Estimates, from a fitted model

Columns: ML-estimated linear thermal expansion coefficient [ppm/K]; ML-estimated ΔH_f [eV/atom]; ML-estimated Debye temperature θ_D [kelvin]; ML-estimated bulk modulus B [GPa]; ML-estimated highest zone-centre phonon frequency [cm⁻¹]
Be2SiSe4 = 10, -0.80, 330, 65, 565
CrMgAlO₄ = 6.7, -3.01, 730, 184, 743
zirconium(IV) bromide = 29, -1.58, 130, 10.6, 287
Hf₂SAl [P6₃/mmc] = 9, -1.02, 310, 138, 428
Zn₃SbN = 15, -0.05, 270, 84, 431
Li₅AlGe₂Se₂O₁₄ = 15, -1.96, 500, 73, 945
LiSe₂ = 24, -0.66, 250, 32.9, 312
CaMn₃Ti₃.₇₃Fe₀.₂₇O₁₂ = 9, -2.93, 630, 193, 755
BaCaPdO₃ = 11, -2.36, 390, 102, 610
K₂ZnNiO₄ = 17, -1.45, 330, 61, 685
SrNiSbF [P4/nmm] = 19, -1.85, 240, 65, 298
Cs3NaCdMo2S9 = 27, -1.02, 170, 16.5, 504
RbEu₂ZnF₇ = 17, -3.58, 280, 58, 434
titanium diarsenide = 12, -0.71, 440, 125, 311
Mg₂O = 18, -1.95, 620, 85, 421
Ag3TaTe4 = 14, -0.24, 130, 20.1, 203
Si₆Ag = 6.5, 0.05, 440, 93, 482
Ti0.8Mo0.2C1.99 = 7.5, -0.42, 860, 228, 1059
YAsF₈ = 17, -3.06, 270, 26.1, 799
C0.94B0.06 = 4.0, 0.03, 1500, 269, 1621
Sr₃Na₃Al₃Gd₂Cl₂₄ = 23, -2.35, 210, 24.2, 375
PdSi₂ = 11, -0.33, 350, 139, 360
Al₁₀ZnO₁₆ [Fd3̄m] = 6.3, -3.37, 870, 226, 856
SrGa₂SnSe₆ = 11, -0.98, 200, 35.3, 278